Neural-network predictions for possibly hypothetical materials (not simulated directly):

With ML-r2SCAN meta-GGA, we obtain for the (201) surface of Pd3P [Pmmn] a work function φ of 4.91 eV.
With ML-r2SCAN meta-GGA, we obtain for a WMg3N(110) slab [Pm-3m] a work function φ of 3.35 eV.
Calculations on Ba4La6Hf3Mn6B [P63/mcm] with ML-DFT (PBEsol) yield a bulk elastic modulus of 34.5 GPa.
With ML-r2SCAN with HSE06 band edges, we obtain for a missing Ag atom (V_Ag) in Ag3ScSb2P2S8 [P1] (optimal growth conditions for forming the defect) (remark: further charges may be stable) a formation energy (E_F = E_g/2) of 0.02 eV.
Calculations on the Y2SiO5(001)–Pd(001) interface with ML-r2SCAN+rVV10 with HSE06 band edges yield a Schottky barrier height for electrons of 3.92 eV.
With ML-r2SCAN meta-GGA, we obtain for Si2V3O9 [P2_12_12_1] an E_form of -2.77 eV atom⁻¹.
Calculations on MnPaSi3 [I4mm] with ML-r2SCAN meta-GGA yield a ħω_p of 2.43 eV.
With ML-r2SCAN+rVV10, we obtain for HgBaTe2Se4 [P4/nmm] a G of 14.9 GPa.